Within ML-HSE06+SOC, InAs/In0.3125Ga0.6875As on In0.125Al0.875As(001) (remark: this method failed a lab check) is found to have an electron barrier from the first layer into the second of 0.28 eV.

Within ML-r2SCAN with HSE06 band edges, W3Si on ZnTe(001) (remark: this method failed a lab check) is found to have an electron barrier of 1.36 eV.

orthorhombic MgGeN2 (010)/columbite CaNb2O6 (100) was studied in ML-r2SCAN+rVV10 with HSE06 band edges, where its valence offset (film less substrate) equals 1.42 eV.

BeCdSn2S5 (P1) was studied in ML-r2SCAN meta-GGA, where its hole mass equals 0.79 m_e.

Zr6Ga2B (#189) was studied in ML-r2SCAN meta-GGA, where its formation energy equals -0.47 eV per atom.

KRhSnS3 (#12) was studied in ML-r2SCAN meta-GGA, where its electronic permittivity by r2SCAN equals 7.79.

A vacant scandium site in Sc3AsO6 (#11) was studied in ML-r2SCAN with HSE06 band edges (remark: further charges may be stable), where its transition level above valence band (+1/0) equals 0.76 eV.

ScNi5Al7 (Imm2) was studied in ML-r2SCAN meta-GGA, where its estimated band gap equals 0.00 eV.

The (010) surface plane of K4Mg2SnGe (#38) was studied in ML-r2SCAN meta-GGA, where its ionization potential equals 1.97 eV.

Ge5As12W9Au4 (#6) was studied in ML-DFT (PBEsol), where its shear modulus equals 72 GPa.

NiAgAu3 (C2/c) was studied in ML-HSE06 hybrid DFT, where its estimated band gap equals 0.00 eV.

La(001) on Li2O(111) (antifluorite structure) was studied in ML-r2SCAN+rVV10 with HSE06 band edges, where its electron barrier equals 3.12 eV.

A neutral vacant indium site in InTh2N2 (#129) (In-rich) was studied in ML-r2SCAN meta-GGA, where its formation energy equals 1.15 eV.

SrY3Si4 (#2) was studied in ML-r2SCAN meta-GGA, where its resistivity at 300 K equals 51 μΩ cm.

Within ML-r2SCAN meta-GGA, the (10-2) surface of Ca4Pd (P2/m) is found to have an adsorption energy of H by r2SCAN of -0.76 eV.

Within ML-r2SCAN with HSE06 band edges, a beryllium dopant on an aluminum site in tetragonal Al2S3 (in the growth that favours it most) (remark: further charges may be stable) is found to have a formation energy with Fermi level in mid gap of 0.44 eV.

I4/mmm TiAl3(112) on Fm-3m SrO(100), fit 2 was studied in ML-r2SCAN+rVV10 with HSE06 band edges (remark: this method failed a lab check), where its electron barrier equals 0.93 eV.

Within an ML model of a dielectric-dependent hybrid+SOC, the junction between SrHfO3 and KTaO3, (001) orientation, at the in-plane lattice constant of Sr0.5Ca0.5TiO3 (remark: this method failed a lab check) is found to have a hole barrier from the first layer into the second of 0.00 eV.

The (110) surface plane of Ti2MnIn (#123) was studied in ML-r2SCAN meta-GGA, where its surface energy equals 1.63 J/m².

Within ML-r2SCAN meta-GGA, the (100) surface plane of UAs2 (#129) is found to have a work function of 4.23 eV.

Within ML-r2SCAN and r2SCAN+rVV10, AgIn3Se5 (#8) is found to have an electronic permittivity of 7.98.

A neutral Co vacancy in NaNi2CoO6 (I41/amd) (Co-rich) was studied in ML-r2SCAN+U, where its formation energy equals 6.59 eV.

S in dilute solid solution in α-Ta was studied in ML-r2SCAN meta-GGA, where its heat of solution from its element equals -0.08 eV.

Within ML-r2SCAN+rVV10 with HSE06 band edges, an orthorhombic W2C (010) contact on rhombohedral Te4O9 (0001) (remark: this method failed a lab check) is found to have an electron barrier of 0.78 eV.

Pd4Au2Al (#2) was studied in ML-r2SCAN meta-GGA, where its formation energy equals -0.39 eV per atom.

Within ML-HSE06+SOC, GaP0.25Sb0.75/Ge0.875Sn0.125 on Zn0.125Mg0.875Se(110) (remark: this method failed a lab check) is found to have an electron barrier from the first layer into the second of -0.62 eV.

Within ML-r2SCAN meta-GGA, NiAgSb4 (Pc) is found to have a shear modulus of 30.4 GPa.

largely disordered AgPb on amorphous Al2O3 with 4.5 O/nm² between them was studied in ML-r2SCAN meta-GGA (remark: a learned potential made the glass; this method failed a lab check), where its effective work function equals 4.96 eV.

the junction between In0.375Al0.5Ga0.125As0.5625P0.4375 and GaAs1−xPx (x = 0.125), (110) orientation, at the in-plane lattice constant of GaAs was studied in ML-HSE06+SOC (remark: this method failed a lab check), where its hole barrier from the first layer into the second equals -0.32 eV.

Within ML-r2SCAN meta-GGA, Sn3Zr/ZrO2, with 7 O/nm² at the interface (remark: a learned potential made the glass) is found to have a unrelaxed work of separation of 3.38 J/m².

Within ML-r2SCAN meta-GGA, La4Ga3CuSn11 (C2/m) is found to have a resistivity at 300 K of 53 μΩ cm.

Within ML-r2SCAN+rVV10, LiAuS (Fddd) (remark: without LO-TO splitting) is found to have a highest zone-center phonon frequency of 372 cm⁻¹.